ML estimates.

compound & theory & remark & gate threshold voltage shift [V] \\
\hline
a-SiO₂/a-HfO₂ interface with Lu–Zr oxide interlayer (cation ratio 50:50) & ML-DFT (r2SCAN) & a learned potential made the glass; this method failed a lab check; the HfO2 is largely crystalline & -0.14 \\
amorphous SiO2/HfO2 with an oxide layer of 75% Sm and 25% Lu & ML-DFT (r2SCAN) & a learned potential made the glass; this method failed a lab check; the HfO2 is largely crystalline & -0.43 \\
amorphous SiO₂/HfO₂ with a dipole layer of Tb oxide & ML-DFT (r2SCAN) & a learned potential made the glass; this method failed a lab check; the HfO2 is largely crystalline & -0.41 \\
a-SiO₂/a-HfO₂ interface with B–Ho oxide interlayer (cation ratio 50:50) & ML-DFT (r2SCAN) & a learned potential made the glass; this method failed a lab check; the HfO2 is largely crystalline & -0.24 \\
amorphous SiO2/HfO2 with an oxide layer of 50% Nb and 50% Ti & ML-DFT (r2SCAN) & a learned potential made the glass; this method failed a lab check; the HfO2 is largely crystalline & -0.16 \\
a-SiO₂/a-HfO₂ interface with Gd–Y oxide interlayer (cation ratio 50:50) & ML-DFT (r2SCAN) & a learned potential made the glass; this method failed a lab check; the HfO2 is largely crystalline & -0.43 \\
a-SiO₂/a-HfO₂ (Gd oxide layer, 3.6×10¹⁴ cations cm⁻²) & ML-DFT (r2SCAN) & a learned potential made the glass; this method failed a lab check; the HfO2 is largely crystalline & -0.45 \\
a-SiO₂/a-HfO₂ interface with Ge–Ga oxide interlayer (cation ratio 50:50) & ML-DFT (r2SCAN) & a learned potential made the glass; this method failed a lab check; the HfO2 is largely crystalline & 0.06 \\
a-SiO₂/a-HfO₂ interface with Ag–Nb oxide interlayer (cation ratio 75:25) & ML-DFT (r2SCAN) & a learned potential made the glass; this method failed a lab check; the HfO2 is largely crystalline & -0.86 \\
a-SiO₂/a-HfO₂ interface with Tb–Tl oxide interlayer (cation ratio 50:50) & ML-DFT (r2SCAN) & a learned potential made the glass; this method failed a lab check; the HfO2 is largely crystalline & -0.80 \\
a-SiO₂/a-HfO₂ interface with Pb–Yb oxide interlayer (cation ratio 75:25) & ML-DFT (r2SCAN) & a learned potential made the glass; this method failed a lab check; the HfO2 is largely crystalline & -0.76 \\
a-SiO₂/a-HfO₂ (Sn oxide layer, 3.6×10¹⁴ cations cm⁻²) & ML-DFT (r2SCAN) & a learned potential made the glass; this method failed a lab check; the HfO2 is largely crystalline & -0.02 \\
amorphous SiO2/HfO2 with an oxide layer of 75% Ge and 25% Ag & ML-DFT (r2SCAN) & a learned potential made the glass; this method failed a lab check; the HfO2 is largely crystalline & -0.49 \\
a-SiO₂/a-HfO₂ interface with Ge–Tl oxide interlayer (cation ratio 50:50) & ML-DFT (r2SCAN) & a learned potential made the glass; this method failed a lab check; the HfO2 is largely crystalline & -0.81 \\
a-SiO₂/a-HfO₂ interface with Mo–Te oxide interlayer (cation ratio 75:25) & ML-DFT (r2SCAN) & a learned potential made the glass; this method failed a lab check; the HfO2 is largely crystalline & -0.49 \\
a-SiO₂/a-HfO₂ (oxide layer: 50% Ce + 50% Y, 3.6×10¹⁴ cations/cm²) & ML-DFT (r2SCAN) & a learned potential made the glass; this method failed a lab check; the HfO2 is largely crystalline & -0.45 \\
a-SiO₂/a-HfO₂ interface with Th–Ti oxide interlayer (cation ratio 50:50) & ML-DFT (r2SCAN) & a learned potential made the glass; this method failed a lab check; the HfO2 is largely crystalline & -0.22 \\
amorphous SiO2/HfO2 with an oxide layer of 75% V and 25% Zr & ML-DFT (r2SCAN) & a learned potential made the glass; this method failed a lab check; the HfO2 is largely crystalline & -0.19 \\
a-SiO₂/a-HfO₂ interface with Li–Po oxide interlayer (cation ratio 75:25) & ML-DFT (r2SCAN) & a learned potential made the glass; this method failed a lab check; the HfO2 is largely crystalline & -1.08 \\
a-SiO₂/a-HfO₂ interface with Sr–Zr oxide interlayer (cation ratio 75:25) & ML-DFT (r2SCAN) & a learned potential made the glass; this method failed a lab check; the HfO2 is largely crystalline & -0.95 \\
a-SiO₂/a-HfO₂ (oxide layer: 50% W + 50% Zr, 10.9×10¹⁴ cations/cm²) & ML-DFT (r2SCAN) & a learned potential made the glass; this method failed a lab check; the HfO2 is largely crystalline & -0.15 \\
a-SiO₂/a-HfO₂ interface with Ta–Pa oxide interlayer (cation ratio 75:25) & ML-DFT (r2SCAN) & a learned potential made the glass; this method failed a lab check; the HfO2 is largely crystalline & -0.21 \\
a-SiO₂/a-HfO₂ interface with Sr–Ag oxide interlayer (cation ratio 75:25) & ML-DFT (r2SCAN) & a learned potential made the glass; this method failed a lab check; the HfO2 is largely crystalline & -1.25 \\
amorphous SiO2/HfO2 with an oxide layer of 75% Ag and 25% Lu & ML-DFT (r2SCAN) & a learned potential made the glass; this method failed a lab check; the HfO2 is largely crystalline & -0.87 \\